{"compound": "BaZn6Si2", "space_group": "P4/mmm, no. 123", "method": "ML-hybrid DFT (HSE06)", "predicted bandgap energy [eV]": 0.00}
{"compound": "Co7Si4O16", "space_group": "P2_1/c, no. 14", "method": "ML-hybrid DFT (HSE06)", "predicted bandgap energy [eV]": 2.46}
{"compound": "TlGa5Te8", "space_group": "P2, no. 3", "method": "ML-GW (G0W0@r2SCAN)", "predicted bandgap energy [eV]": 1.54}
{"compound": "Li2LaSb4O12F", "space_group": "R-3", "method": "ML-hybrid DFT (HSE06)", "predicted bandgap energy [eV]": 4.13}
{"compound": "PbMnIn2I6", "space_group": "R3, no. 146", "method": "ML-hybrid DFT (HSE06)", "predicted bandgap energy [eV]": 2.69}
{"compound": "Ca2VO4F", "space_group": "P-3m1, no. 164", "method": "ML-hybrid DFT (HSE06)", "predicted bandgap energy [eV]": 5.19}
{"compound": "Y3Ga2P2", "space_group": "R-3m, no. 166", "method": "ML-hybrid DFT (HSE06)", "predicted bandgap energy [eV]": 0.00}
{"compound": "GaRbCl4", "space_group": "P-42c, no. 112", "method": "ML-hybrid DFT (HSE06)", "predicted bandgap energy [eV]": 6.07}
{"compound": "Ba2Sc2Ga4O11", "space_group": "P-1, no. 2", "method": "ML-hybrid DFT (HSE06)", "predicted bandgap energy [eV]": 5.08}
{"compound": "Ca3YAl7As8", "space_group": "P1, no. 1", "method": "ML-hybrid DFT (HSE06)", "predicted bandgap energy [eV]": 0.76}
{"compound": "CdRuRhSi", "space_group": "F-43m, no. 216", "method": "ML-hybrid DFT (HSE06)", "predicted bandgap energy [eV]": 0.00}
{"compound": "Na3CaFe2(PO4)3", "space_group": "R-3c, no. 167", "method": "ML-hybrid DFT (HSE06)", "predicted bandgap energy [eV]": 3.83}
{"compound": "Ba4Be4Ge19", "space_group": "R3c, no. 161", "method": "ML-hybrid DFT (HSE06)", "predicted bandgap energy [eV]": 0.81}
{"compound": "Ce2Te", "space_group": "I41/amd", "method": "ML-hybrid DFT (HSE06)", "predicted bandgap energy [eV]": 0.00}
{"compound": "Cu3Si4SbTe4Au3Se9", "space_group": "R3c, no. 161", "method": "ML-hybrid DFT (HSE06)", "predicted bandgap energy [eV]": 0.64}
{"compound": "Mg7HfMo3O16(GeO4)", "space_group": "P1, no. 1", "method": "ML-hybrid DFT (HSE06)", "predicted bandgap energy [eV]": 4.54}